Note: every value here is a machine-learned estimate of the named method's result; none was calculated or measured. Some random noise has been added.

The estimated r²SCAN+rVV10 result for the relaxed work of adhesion of Au(111) on WB(112) with 7.8 atoms of S per square nanometre between them (remark: this method has passed no lab check, and failed one on pairs that react) is 0.4 J/m².
The predicted E_b for neutral defects (> 0 is attractive) for Sb on S's site next to Sb on S's site in 2H-MoS2 (P63/mmc), using estimated HSE06, is 0.0 eV.
Using estimated r2SCAN, we find that the work of separation for the Ba(110)/Ni2Si(210) interface with 1 ML of Cl (remark: not checked against measurements) is 1.8 J/m².
Using estimated r²SCAN+rVV10, we find that the work of separation after relaxation for TiN(001) bonded to ε-TaN-structured TaN(11-20) with 5.1 H atoms per square nanometre in between (remark: this method has passed no lab check, and failed one on pairs that react) is 0.9 J/m².
For Ta2Si (CuAl2 type) on Si(001) with the Cr_i defect at the interface (remark: an idealized interface), the dopant segregation energy (best interface site relative to the semiconductor interior, negative if the interface is preferred) at the estimated r2SCAN level of theory is about -2.4 eV.
For Pt(001) bonded to Hf-terminated SrHfO3(010) with Cl at 9.0 atoms per nm² in between (remark: this method failed a lab check: a work of adhesion's change between two substrates), the film-substrate work of separation (including relaxation, with the impurity remaining on the surface where it is more stable) expected from estimated r²SCAN+rVV10 is 0.8 J/m².
